Estimates, from a fitted model

Columns: ML-estimated band gap [electron-volts]; ML-estimated formation enthalpy [eV/atom]; ML-estimated hardness [GPa]; ML-estimated volume per atom [Å³]; ML-estimated characteristic Debye temperature [K]
SrSb2.9Bi0.1: 0.43, -0.55, 1.74, 31.3, 184
Na2SrGeSe4: 2.72, -1.25, 1.58, 26.2, 212
InBi2O4I0.2Cl0.8: 2.36, -1.49, 2.67, 16.60, 270
Mn2P3I: 0.96, -0.44, 5.2, 19.23, 318
cubic HgRh2Se4 (space group Fd-3m): 0.70, -0.44, 2.59, 21.1, 184
Li2Ag4Pt3N12O24: 2.31, -0.34, 1.99, 13.11, 228
Ag3As0.98Sb0.02S3: 2.05, -0.17, 1.02, 21.1, 137
CeAgTe2: 1.10, -1.15, 1.32, 29.7, 175
Ge0.06Te0.03Sr0.97Se0.94: 3.19, -2.18, 2.00, 30.2, 254
K2Mn2Tc2Bi2O15: 1.65, -1.64, 3.20, 15.12, 267
Dy1.7Tm0.3FeCoO6: 1.55, -2.77, 12.3, 11.13, 465
NaPrO2: 4.55, -2.94, 4.68, 15.32, 390
Ba4Ir3F20: 2.26, -2.82, 2.97, 14.74, 251
Cd0.1Zn0.9Se: 2.52, -0.85, 1.40, 23.3, 262
Na3Ni2SbO6: 3.02, -1.72, 3.77, 10.84, 517
orthorhombic Mg2CdSe3 (space group Pnma): 3.12, -1.20, 1.34, 26.5, 221